# ML estimates for materials that may not exist

Within ML-r2SCAN, the (010) surface plane of palladium chromium telluride PdCrTe<sub>4</sub> in C2/m is found to have a WF of 5.0 eV. The (001) surface plane of iridium gold silicide Ir<sub>4</sub>AuSi in C2/m was studied in ML-r2SCAN, where its WF equals 4.9 eV. Within ML-r2SCAN, intermetallic Cu<sub>2</sub>Ag<sub>2</sub>Pd<sub>4</sub>Au (114) in I4mm is found to have a WF of 4.9 eV. intermetallic SrFe<sub>2</sub>In<sub>9</sub> (10-10) in P6/mmm was studied in ML-r2SCAN, where its WF equals 3.8 eV.